Machine-learning estimates, not calculations

{"formula": "Fm-3m HfB12 (100)/Fm-3m SrO (100)", "xc": "ML-estimated r²SCAN+rVV10", "remark": "this method failed a lab check: work of separation", "work of separation [J/m2]": 2.2}